K2AcSbTe4 (P2/m), Al on Sb's site, in the growth that favours it most by ML-r2SCAN with HSE06 band edges (remark: further charges may be stable) -> formation energy (E_F = E_g/2) 0.6 eV
Th3HfO8 (Pm-3m), La on Th's site, in the growth that favours it most by ML-r2SCAN with HSE06 band edges (remark: further charges may be stable) -> formation energy (E_F = E_g/2) -0.6 eV
GeSe2 (P21/c), gallium-on-germanium substitution, at the chemical potential limit most favorable to the defect by ML-r2SCAN+rVV10 with HSE06 band edges (remark: further charges may be stable) -> formation energy (E_F = E_g/2) 0.3 eV
CuInSSi (Cc), copper-site vacancy, at the chemical potential limit most favorable to the defect by ML-r2SCAN with HSE06 band edges (remark: further charges may be stable) -> formation energy (E_F = E_g/2) 0.5 eV